{"compound": "MoYS4", "space_group": "C2, #5", "method": "ML-r2SCAN+U and HSE06", "effective d_33 along the optimum direction [pC/N]": 9.6}
{"compound": "Y3WO9B", "space_group": "P63, #173", "method": "ML-DFT (r2SCAN)", "effective d_33 along the optimum direction [pC/N]": 4.8}
{"compound": "tantalum borate", "space_group": "Pna21, #33", "method": "ML-DFT (r2SCAN)", "effective d_33 along the optimum direction [pC/N]": 3.2}
{"compound": "WTa12O33", "space_group": "C2, #5", "method": "ML-DFT (r2SCAN)", "effective d_33 along the optimum direction [pC/N]": 0.6}
{"compound": "V2MgCuO7", "space_group": "C2, #5", "method": "ML-r2SCAN and HSE06", "effective d_33 along the optimum direction [pC/N]": 3.1}
{"compound": "Sm2Be2SiO7", "space_group": "P-421m", "method": "ML-DFT (r2SCAN)", "effective d_33 along the optimum direction [pC/N]": 2.4}
{"compound": "eulytite (bismuth orthosilicate)", "method": "ML-DFT (r2SCAN)", "effective d_33 along the optimum direction [pC/N]": 0.9}
{"compound": "Sr6CrC2N7", "space_group": "P21212, #18", "method": "ML-r2SCAN and PBEsol+U", "effective d_33 along the optimum direction [pC/N]": 6.8}
{"compound": "VCuBi2O6", "space_group": "R3, #146", "method": "ML-r2SCAN+U and HSE06", "effective d_33 along the optimum direction [pC/N]": 86.0}
{"compound": "MgCs2SiS4", "space_group": "Cm, #8", "method": "ML-PBEsol+U", "effective d_33 along the optimum direction [pC/N]": 5.1}
{"compound": "MgCoMn3O8", "space_group": "Cm", "method": "ML-r2SCAN+U and HSE06", "effective d_33 along the optimum direction [pC/N]": 1.8}
{"compound": "ScNb3As6O24", "space_group": "R3, #146", "method": "ML-DFT (r2SCAN)", "effective d_33 along the optimum direction [pC/N]": 2.6}
{"compound": "Ga7AlAs8", "space_group": "F-43m", "method": "ML-r2SCAN+rVV10 and r2SCAN", "effective d_33 along the optimum direction [pC/N]": 2.2}
{"compound": "rubidium iodate", "space_group": "R3c, #161", "method": "ML-DFT (r2SCAN)", "effective d_33 along the optimum direction [pC/N]": 49.0}
{"compound": "CdTiO3", "space_group": "R3m", "method": "ML-DFT (r2SCAN)", "effective d_33 along the optimum direction [pC/N]": 60.5}
{"compound": "CrAgP2O6", "space_group": "C2, #5", "method": "ML-r2SCAN+rVV10 and PBEsol+U", "effective d_33 along the optimum direction [pC/N]": 2.2}
{"compound": "LiIO3", "space_group": "R3c", "method": "ML-DFT (r2SCAN)", "effective d_33 along the optimum direction [pC/N]": 54.5}
{"compound": "Zr2MnHfO7", "space_group": "C2, #5", "method": "ML-DFT (r2SCAN)", "effective d_33 along the optimum direction [pC/N]": 5.1}
{"compound": "GaNiTl2O6", "space_group": "R3, #146", "method": "ML-r2SCAN+U and HSE06", "effective d_33 along the optimum direction [pC/N]": 8.9}
{"compound": "B3GeO7", "space_group": "C2221, #20", "method": "ML-r2SCAN+U and HSE06", "effective d_33 along the optimum direction [pC/N]": 0.9}
{"compound": "AlScSr2S5", "space_group": "Cmc21, #36", "method": "ML-r2SCAN+rVV10 and r2SCAN", "effective d_33 along the optimum direction [pC/N]": 3.7}
{"compound": "Y6Sr2BeO12", "space_group": "P-6, #174", "method": "ML-DFT (r2SCAN)", "effective d_33 along the optimum direction [pC/N]": 2.8}
{"compound": "Ca5Cu4S7", "space_group": "Cmc21", "method": "ML-r2SCAN+rVV10 and r2SCAN", "effective d_33 along the optimum direction [pC/N]": 4.8}
{"compound": "Sn3Zr2BAsO13", "space_group": "P21, #4", "method": "ML-DFT (r2SCAN)", "effective d_33 along the optimum direction [pC/N]": 6.6}
{"compound": "Ra2Si5N8", "space_group": "Pmn21, #31", "method": "ML-DFT (r2SCAN)", "effective d_33 along the optimum direction [pC/N]": 0.9}
{"compound": "Al2CoAgS4", "space_group": "I-42m, #121", "method": "ML-DFT (r2SCAN)", "effective d_33 along the optimum direction [pC/N]": 2.6}
{"compound": "Zr5Ba2N8", "space_group": "Pmn21, #31", "method": "ML-DFT (r2SCAN)", "effective d_33 along the optimum direction [pC/N]": 6.4}
{"compound": "VIO5", "space_group": "P21", "method": "ML-r2SCAN and HSE06", "effective d_33 along the optimum direction [pC/N]": 37.4}
{"compound": "CoGeO2", "space_group": "P1, #1", "method": "ML-r2SCAN+U and HSE06", "effective d_33 along the optimum direction [pC/N]": 34.2}
{"compound": "Fe2Be2GeSiO8", "space_group": "R3, #146", "method": "ML-r2SCAN+U and HSE06", "effective d_33 along the optimum direction [pC/N]": 1.9}
{"compound": "nickel(III) oxide", "space_group": "Fdd2, #43", "method": "ML-DFT (r2SCAN)", "effective d_33 along the optimum direction [pC/N]": 2.1}
{"compound": "Th2Ge3P7Au7", "space_group": "P21", "method": "ML-DFT (r2SCAN)", "effective d_33 along the optimum direction [pC/N]": 3.3}